Estimates, from a fitted model

ML-estimated static relative permittivity:
CaCeN2 (R-3m, No. 166) is 26
CrCl6 is 5.3
LaFeS3 is 25
BSbS4 is 12
Br2O (Pa-3, No. 205) is 5.8
Ge0.6C0.4O2 is 5.5
CaAlGaO4 (I4/mmm) is 9
Cu0.95Ni0.05AsO5.5H4 (P-1, No. 2) is 6.1